Estimates, from a fitted model

Columns: ML-estimated coefficient of linear thermal expansion [10⁻⁶/K]; ML-estimated melting temperature [K]; ML-estimated enthalpy of formation from the elements [eV/atom]; ML-estimated thermal conductivity κ [W/(m K)]
Mo0.2Ta0.8 6.8, 2800, -0.08, 40
BaH6O4 23, 670, -1.51, 1.6
EuPSe2O8 13, 1000, -2.01, 2.4
TiC0.36N0.64 9, 3100, -1.55, 48
Ti2NiB4 8, 2300, -0.88, 33
Mg9Si6N14 4.9, 2000, -1.34, 15
Sc2MoS6 13, 1400, -1.41, 5.2
Mo2FeAlC2 (P63/mmc, No. 194) 9, 1900, -0.20, 11
Nb0.63P0.37 8, 2400, -0.92, 12
NaTeH12N4 27, 510, -0.31, 1.9
PrP4N3O7 9, 1300, -2.24, 3.3
Y0.15Ce0.85C2 10, 2200, -0.28, 15
FeMn3Li2Te8 19, 960, -0.49, 2.1
Mg3Cr4NO15 14, 1100, -1.98, 3.2
Mn2Sb0.96Bi0.04 30, 1200, -0.10, 4.2
Cs2K3I2Cl7 43, 610, -1.69, 0.51
Sn6BiTe10 17, 790, -0.27, 0.59
Pt2Ag 10, 1600, 0.02, 57
Zn0.02Fe1.98N0.91 (P6322, No. 182) 19, 1400, -0.10, 6.5
MnMgGeO4 7.6, 1700, -2.40, 4.1
fluorine (F) 44, 78, -0.22, 2.3
Al2AgLa 15, 1400, -0.41, 19
Mg2TaN3 (Cmc21, No. 36) 7.5, 2000, -1.28, 5.5
GaC3O3 14, 870, -0.94, 4.0